Approximate values from a learned model:

ML-r2SCAN+rVV10 with HSE06 band edges gives hexagonal MoS2 (0001) on pyroxene-type BiGaO3 (010) a valence offset (film less substrate) of -0.3 eV. an ML model of a dielectric-dependent hybrid + spin-orbit coupling predicts that the interface of β-AlGaO3 with β-(In0.125Ga0.875)2O3, pseudomorphic on β-AlGaO3(001) (remark: this method failed a lab check) has an electron barrier from the first layer into the second of -1.2 eV. ML-r2SCAN with HSE06 band edges predicts that a Se atom occupying a S lattice site (SeS) in tetragonal ordered Mg0.5Hg0.25Zn0.25S (space group I-42m) (in the growth environment that most promotes this defect) (remark: further charges may be stable) has a formation energy with Fermi level in mid gap of 0.4 eV. ML-DFT (r2SCAN) predicts that monoclinic O6PtY2Zn (space group P21/c) has an electronic permittivity by r2SCAN of 5.5. ML-r2SCAN+U gives W(PO4)F (space group C2/c) a hole mass of 5 m_e. ML-hybrid DFT (HSE06) predicts that the (101) surface of K2PdH4 (space group P42/mnm) (from the bulk band edges) has an ionization energy of 5.2 eV. ML-DFT (r2SCAN) predicts that Y2Tl (space group I4/mcm) has a phonon-limited resistivity at 300 K of 69 μΩ cm. ML-HSE06 + spin-orbit coupling gives the interface of GaPSb (43.75% Sb) with Hg0.1875Mg0.8125S0.75Se0.25, pseudomorphic on InAs(110) (remark: this method failed a lab check) an electron barrier from the first layer into the second of 0.1 eV.